Provenance: each value below was estimated by a machine-learned model emulating the named method, and none was calculated or measured. Some random noise has been added.

At the surrogate r2SCAN level, the work of separation (relaxed, with the impurity staying on whichever surface gives the lower energy) for Pd(111) on SiO2(101) (α-cristobalite structure) with 11.0 F atoms per square nanometre trapped beneath the film (remark: not checked against measurements) is 0.9 J/m².
The surrogate r2SCAN+rVV10 result for the relaxed work of adhesion of the Nb(110)/rock salt-type TiN(110) stack with Si at 11.3 atoms per nm² between the layers (remark: this method has passed no lab check, and failed one on pairs that react) is 3.0 J/m².
The work of separation (relaxed separated slabs minus the joined interface, per unit area, with the impurity on its preferred side) that surrogate r2SCAN assigns to the Re(0001)/Ta-ended CuAl2-type Ta2B(001) interface after the addition of 5.0e14 atoms/cm² of S (remark: not checked against measurements) is 2.34 J/m2.
The surrogate r2SCAN+rVV10 work of adhesion (energy per area to part the interface into relaxed surfaces, leaving the impurity where the energy is lower) for W(110) on Fe2P-type Pd2Si(10-11) with 8.2 atoms of O per square nanometre where the two meet (remark: this method has passed no lab check, and failed one on pairs that react) is 1.60 J/m².
The short answer is that the surrogate r2SCAN+rVV10 separation energy per unit area (after relaxation, impurity kept on the side that minimizes the energy) for PtSi(111) (MnP structure) coated with W(110), with 0.67 ML of H at the boundary (remark: this method has passed no lab check, and failed one on pairs that react) is about 2.22 J/m².
For Pd(111)/tugarinovite-type MoO2(100) with F at a dose of 7.3e14 cm^-2 between film and substrate (remark: not checked against measurements), the surrogate r2SCAN relaxed work of separation (cost per unit area of detaching the film, with the impurity on the more favourable face) is about 0.6 J/m2.
What does surrogate r2SCAN+rVV10 give for the relaxed work of separation of the Ni(001)/corundum-type Al2O3(11-20) interface after the addition of B at an areal density of 9.8 nm^-2 (remark: this method failed a lab check: a work of adhesion's change between two substrates)? 1.4 J/m².
When Tl(0001) on W2C(101) (ζ-Fe2N structure) with Ti impurities at 1.2e15 cm⁻² where the two meet (remark: not checked against measurements) is treated with surrogate r2SCAN, the relaxed film-substrate work of separation is 1.83 J/m².
The value we adopt for the surrogate r2SCAN+rVV10 relaxed separation work of the Zn(0001)-on-C-ended tungsten carbide-type WC(0001) interface carrying a sheet density of 1.4e15 Cl atoms per cm² (remark: this method has passed no lab check, and failed one on pairs that react) is 0.6 J/m².
Density functional theory with surrogate r2SCAN puts the work of separation after relaxation for Ti-ended PbTiO3(100) (tetragonal perovskite structure) coated with Ru(0001), with 6.9 atoms of B per square nanometre at the boundary (remark: not checked against measurements) at 2.33 J/m2.
Evaluating the work of separation (relaxed separated slabs minus the joined interface, per unit area, with the impurity on its preferred side) for rutile-type MgF2(100) coated with Ag(001), with 11.9 atoms of Zr per square nanometre at the boundary (remark: not checked against measurements) with surrogate r2SCAN gives 1.1 J/m2.
